# Values estimated by a neural network for known or invented materials (not calculations)

MgPtCo2 intermetallic [No. 71], neutral vacancy on the Mg sublattice (V(Mg)), Mg-rich
functional: ML-r²SCAN
E_form: 1.96 eV

interface of InxGa1−xSb (x = 0.125) with InP, coherently strained to (001)-oriented GaSb
functional: ML-HSE06 with spin–orbit coupling
remark: this method failed a lab check
conduction-band offset (InP minus In0.125Ga0.875Sb): -0.35 eV